B$_2$O$_3$-SiO$_2$-ZrO$_2$ glass (molar ratio 42.9:30:27.1) by ML-r2SCAN+rVV10 (remark: a learned potential made the glass) -> Young's modulus of elasticity 49.0 GPa
amorphous La71Si15Rh14 oxide by ML-r2SCAN+rVV10 (remark: a learned potential made the glass) -> Young's modulus of elasticity 79 GPa